These calculated values have been blurred a little, so none is exact

With approximate HSE06, we obtain for substitutional C on the N site adjacent to Ca substituting for Ga in alpha-GaN a ε(-1/-2) − E_V of 3.07 eV. With approximate r2SCAN, we obtain for diffusing Ar interstitials carrying total charge 0 in zircon, ZrSiO4 (remark: In r2SCAN a form with the displaced host atom further from the guest, or the host further rearranged, lies up to 0.2 eV below the lowest compact form) a migration enthalpy (along [0 0 1]) of 0.19 eV. Calculations on one O atom in place of a host N atom directly beside C on the B sublattice in c-BN with approximate HSE06 (remark: C_B–O_N(-3) has rearranged away from the named sites; some electrons of C_B–O_N(-3) may be the host's own) yield a binding energy (attraction positive) for C_B(-1) + O_N(-1) + e⁻ → C_B–O_N(-3) of 2.23 eV. Calculations on a complex of the Ga-on-Si substitution and a single Pt atom replacing Si at nearest-neighbour separation in diamond cubic Si (Fd-3m) with approximate HSE06 yield a 0/-1 thermodynamic level (from VBM) of 0.89 eV. With approximate HSE06, we obtain for O at a site normally held by P paired with Si occupying one In site at nearest-neighbour distance in zinc-blende InP a ε(+2/0) − E_V of 0.57 eV. With approximate r2SCAN, we obtain for Ca migration by the interstitial mechanism in BeO (P63mc) (wurtzite, charge +2) (remark: r2SCAN's barrier changed by +0.30 eV from the smaller supercell to the larger, so it may not be converged in the cell's size) a migration barrier (within the (0 0 1) plane) of 2.03 eV. With approximate HSE06, we obtain for Be on Ga's site next to S on As's site in CuAu-I ordered InGaAs2 (P-4m2) (an ordered alloy) a binding energy of the pair in charge state 0 of 0.51 eV. Calculations on an O_N substitution paired with zinc in place of one aluminum atom in w-AlN with approximate HSE06 (remark: at or just beyond a band edge in HSE06) yield a transition level above valence band (0/-2) of 5.73 eV. Calculations on Ca on the Al sublattice as a nearest neighbour of C occupying one Al site in sapphire (Al2O3) with approximate HSE06 yield a neutral binding energy of 4.97 eV. Calculations on the 1NN complex of substitutional La on the Zr site with the Al-on-Hf substitution in HfZrO4 (Pc) (an ordered alloy) with approximate HSE06 (remark: the host may rearrange around Al_Hf–La_Zr(+1); a lower state of Al_Hf–La_Zr(+1) may be missing; Al_Hf–La_Zr can rearrange into a lower defect; the host may rearrange around La_Zr(+1)) yield a pair binding energy at total charge +1 of 1.73 eV. Calculations on Na migration by the interstitial mechanism in GaAs (F-43m) (zinc-blende, charge +1) with approximate r2SCAN yield a migration barrier (in all three dimensions) of 0.8 eV. With approximate HSE06, we obtain for a P_Te substitution beside a Cl atom occupying a Te site in ZnTe (F-43m) (remark: the host may rearrange around Cl_Te–P_Te(-2); the host may rearrange around Cl_Te(-1)) a fixed-charge binding energy for Cl_Te(-1) + P_Te(-1) → Cl_Te–P_Te(-2) of 0.21 eV. With approximate HSE06, we obtain for an empty O lattice site as a nearest neighbour of Al substituting for Ga in beta-Ga2O3 (remark: Al_Ga–v_O(+2) has rearranged away from the named sites) a +2/0 charge-state transition energy above the VBM of 2.96 eV. Calculations on the H_i defect and a single Li atom replacing Zn side by side in InGaZnO4 (P2/m) (an ordered alloy) with approximate HSE06 yield a binding energy (positive if they attract) (between neutral defects) of 3.34 eV. Calculations on interstitial H beside N substituting for O in bixbyite Y2O3 with approximate HSE06 yield a binding energy (positive if they attract) (N_O(+3) + H_i(+1) → N_O–H_i(+4)) of -0.43 eV. With approximate HSE06, we obtain for an extra O atom between lattice sites and the As-on-Si substitution side by side in α-quartz SiO2 a binding energy of the 0 complex of 1.91 eV.